# ML estimates for materials that may not exist (not first-principles results)

When rhombohedral Al2O3(01-12) with an orthorhombic Sr2Ge(100) overlayer is calculated with ML-r2SCAN+rVV10 with HSE06 band edges, the ΔE_v (Sr2Ge relative to Al2O3) is 4.86 eV.

We ran ML-DFT-HSE06 on a CaMn2(PO4)2(001) slab (C2/c) (from the bulk band edges) and found that its VBM depth below vacuum is 6.81 eV.

When the M′-fergusonite-structured YTaO4(010)–RuAl(110) interface is calculated with ML-r2SCAN+rVV10 (remark: this method failed a lab check), the reversible work per unit area to separate the interface into two free surfaces is 0.88 J/m^2.

We ran ML-r2SCAN+rVV10 on amorphous ZrPbOx (Zr:Pb = 78:22) (remark: a learned potential made the glass) and found that its ΔE_form is -3.27 eV/atom.